Estimates from a network trained on simulations for known or invented materials (not simulated directly).

crystal, method, remark, result
AlGaAs2 channel with an a-Y2Hf2O7 dielectric, ML-r2SCAN with hybrid band edges, a learned potential made the glass; this method failed a lab check, electron barrier from AlGaAs2 into Y2Hf2O7 1.32 eV
4H-SiC channel with an a-B2Si2O7 dielectric, ML-r2SCAN with hybrid band edges, a learned potential made the glass; this method failed a lab check, electron barrier from 4H-SiC into B2Si2O7 3.59 eV
GaN channel with an a-Hf0.6Lu0.4O1.54N0.17 dielectric, ML-r2SCAN with hybrid band edges, a learned potential made the glass; this method failed a lab check, electron barrier from GaN into Hf0.6Lu0.4O1.54N0.17 1.57 eV
WSe2 monolayer channel with an a-B2Hf2O7 dielectric, ML-r2SCAN with hybrid band edges, a learned potential made the glass; this method failed a lab check, electron barrier from WSe2 into B2Hf2O7 1.74 eV
MoS2 monolayer channel with an a-Er2Zr2O7 dielectric, ML-r2SCAN with hybrid band edges, a learned potential made the glass; this method failed a lab check; 4f levels left out, electron barrier from MoS2 into Er2Zr2O7 2.87 eV
amorphous Ge0.6Mg0.4O1.6 on GaP, ML-r2SCAN with hybrid band edges, a learned potential made the glass; this method failed a lab check, electron barrier from GaP into Ge0.6Mg0.4O1.6 0.55 eV
amorphous Ta0.9Y0.1O2.4 on GaN, ML-r2SCAN with hybrid band edges, a learned potential made the glass; this method failed a lab check, electron barrier from GaN into Ta0.9Y0.1O2.4 1.33 eV
MoSe2 monolayer channel with an a-Ti0.9Hf0.1O2 dielectric, ML-r2SCAN with hybrid band edges, a learned potential made the glass; this method failed a lab check, electron barrier from MoSe2 into Ti0.9Hf0.1O2 0.08 eV
4H-SiC channel with an a-Y0.7Ge0.3O2.35 dielectric, ML-r2SCAN with hybrid band edges, a learned potential made the glass; this method failed a lab check, electron barrier from 4H-SiC into Y0.7Ge0.3O2.35 0.52 eV
Ge channel with an a-Ba0.7La0.3O1.15 dielectric, ML-r2SCAN with hybrid band edges, a learned potential made the glass; this method failed a lab check, electron barrier from Ge into Ba0.7La0.3O1.15 1.89 eV
WSe2 monolayer channel with an a-Si0.8Ta0.2O2.1 dielectric, ML-r2SCAN with hybrid band edges, a learned potential made the glass; this method failed a lab check, electron barrier from WSe2 into Si0.8Ta0.2O2.1 1.34 eV
Ge channel with an a-Hf0.9P0.1O2.05 dielectric, ML-r2SCAN with hybrid band edges, a learned potential made the glass; this method failed a lab check, electron barrier from Ge into Hf0.9P0.1O2.05 2.89 eV
GaN channel with an a-Al0.7Ta0.3O1.8 dielectric, ML-r2SCAN with hybrid band edges, a learned potential made the glass; this method failed a lab check, electron barrier from GaN into Al0.7Ta0.3O1.8 2.20 eV
4H-SiC channel with an a-AlO1.09N0.27 dielectric, ML-r2SCAN with hybrid band edges, a learned potential made the glass; this method failed a lab check, electron barrier from 4H-SiC into Al1O1.09N0.27 0.67 eV
WS2 monolayer channel with an a-Al0.7Ga0.3O1.5 dielectric, ML-r2SCAN with hybrid band edges, a learned potential made the glass; this method failed a lab check, electron barrier from WS2 into Al0.7Ga0.3O1.5 0.96 eV
amorphous B0.7Er0.3O1.09N0.27 on GaN, ML-r2SCAN with hybrid band edges, a learned potential made the glass; this method failed a lab check; 4f levels left out, electron barrier from GaN into B0.7Er0.3O1.09N0.27 3.09 eV
Si channel with an a-Ta0.9Zr0.1O2.45 dielectric, ML-r2SCAN with hybrid band edges, a learned potential made the glass; this method failed a lab check, electron barrier from Si into Ta0.9Zr0.1O2.45 0.65 eV
4H-SiC channel with an a-Zr0.7Y0.3O1.85 dielectric, ML-r2SCAN with hybrid band edges, a learned potential made the glass; this method failed a lab check, electron barrier from 4H-SiC into Zr0.7Y0.3O1.85 0.28 eV
amorphous Ba0.9Al0.1O1.05 on GaN, ML-r2SCAN with hybrid band edges, a learned potential made the glass; this method failed a lab check, electron barrier from GaN into Ba0.9Al0.1O1.05 0.92 eV
amorphous Hf0.7Ga0.3O1.35N0.34 on GaN, ML-r2SCAN with hybrid band edges, a learned potential made the glass; this method failed a lab check, electron barrier from GaN into Hf0.7Ga0.3O1.35N0.34 1.29 eV
MoTe2 monolayer channel with an a-Ge0.5Ta0.5O1.93N0.21 dielectric, ML-r2SCAN with hybrid band edges, a learned potential made the glass; this method failed a lab check, electron barrier from MoTe2 into Ge0.5Ta0.5O1.93N0.21 0.54 eV
amorphous Si0.9Nb0.1O2.05 on InSb, ML-r2SCAN with hybrid band edges, a learned potential made the glass; this method failed a lab check, electron barrier from InSb into Si0.9Nb0.1O2.05 3.85 eV
amorphous Zr0.8Ta0.2O2.1 on monolayer MoS2, ML-r2SCAN with hybrid band edges, a learned potential made the glass; this method failed a lab check, electron barrier from MoS2 into Zr0.8Ta0.2O2.1 1.65 eV
4H-SiC channel with an a-Dy0.9Sc0.1O0.91N0.39 dielectric, ML-r2SCAN with hybrid band edges, a learned potential made the glass; this method failed a lab check; 4f levels left out, electron barrier from 4H-SiC into Dy0.9Sc0.1O0.91N0.39 -0.34 eV